Compound  Symmetry  Case  Theory  Remark  Result
Sc₁₀V₆Sn₃C₇  Pnna  paired Sn-on-V and V-on-Sn antisites, charge: 0  ML-DFT-r2SCAN  -  energy cost of swapping two nearby atoms 3.32 eV
In₀.₇₅Ga₀.₂₅As/GaSb heterostructure on a (001) In₀.₈₁₂₅Ga₀.₁₈₇₅As substrate  -  -  ML-HSE06+SOC  this method failed a lab check  conduction band lineup (GaSb measured from In₀.₇₅Ga₀.₂₅As) 0.96 eV
GeSe₂ (germanium(IV) selenide)  P4₂/nmc  aluminum incorporated on the germanium sublattice (AlGe)  ML-DFT-HSE06  further charges may be stable  trap level E_t − E_v (0/−1) 0.35 eV
La2YAlO6  Cc  Mg on La's site, in the growth that favours it most  ML-r2SCAN with HSE06 band edges  further charges may be stable  formation energy (E_F = E_g/2) 0.83 eV